Predictions of a model fitted to DFT for materials that may not exist (not first-principles results):

- C2H7N7 (space group Pnma): ML-r2SCAN+rVV10 shifted to the HSE06 gap energy at which direct absorption first reaches 10 per micrometre 6.37 eV